Estimates, from a fitted model

Columns: ML-estimated thermal conductivity [W/(m K)]; ML-estimated melting point [K]
Cs0.4Rb0.6GaS2 = 1.20, 1177
Y3Sc5O12 = 6.3, 2485
Cs3Sb2I6F3 = 0.293, 736
Ba3Sn0.38Bi2.62Se8 = 0.468, 1268
Rb2PdS2 = 1.70, 1113
Se4BeP2 = 2.56, 692
AgPSe2 [Fm-3m] = 0.84, 802
Rb3K(MoO4)2 = 1.38, 1126
Cd3In2Si3O12 = 3.74, 1832
NiIrP = 15.4, 1581
Cu3BiS4 = 1.79, 952
Tm4AgSbS8 = 0.88, 1556
NiFeSb = 20.1, 1253
Ba2MnClO2 = 1.65, 1484
LaCoY2 = 1.24, 992
LiPb2Cl5 = 0.52, 723
CsAgZnSe2 = 0.501, 1138
CuCr1.73Sn0.27S4 = 1.89, 1413
Er2Pd2Se7 = 2.29, 1308
La3Al5O12 = 6.8, 2071
Ca21Cu4Pb18 = 13.4, 1203
V2Tl4Se11 = 0.497, 799
TbYO3 [Pnma] = 2.44, 2466
IBr3Cl4 = 0.68, 313